Predictions of a model fitted to DFT for possibly hypothetical materials (not simulated directly):

Crystal	Space group	Theory	R(450 nm) [%]
La$_{2}$Pd$_{4}$Ga$_{5}$	No. 69	ML-r²SCAN	46.8
Sc$_{5}$CaMn$_{4}$	No. 123	ML-r²SCAN	40.2
Ra$_{3}$SrSi$_{2}$O$_{9}$	No. 164	ML-r²SCAN	5.0
ScRhRuSi$_{2}$	No. 119	ML-r²SCAN	44.9
CaAu$_{8}$Al$_{2}$	No. 12	ML-r²SCAN	64.6
Hf4RhGa3	P4/mmm	ML-r²SCAN	50.9
YbGa	No. 221	ML-r²SCAN	58.9
YCoAl	Pmn21	ML-r²SCAN	52.2
SrPt$_{3}$As	No. 107	ML-r²SCAN	49.4
La$_{3}$Pt$_{2}$Au$_{4}$	No. 189	ML-r²SCAN	42.2
EuMg$_{3}$Nb$_{2}$NiGe$_{4}$	No. 63	ML-r²SCAN	45.9
La$_{2}$MnGa$_{2}$Co$_{4}$N$_{3}$	No. 164	ML-r²SCAN	45.1
Ag4Sb24Ir3Pd9	Cm	ML-r2SCAN+rVV10	58.9
U$_{3}$Al$_{3}$Au	No. 21	ML-r²SCAN	53.9
ScAgZn$_{4}$	No. 216	ML-r²SCAN	51.5
Y6GaS5	C2/m	ML-r²SCAN	30.5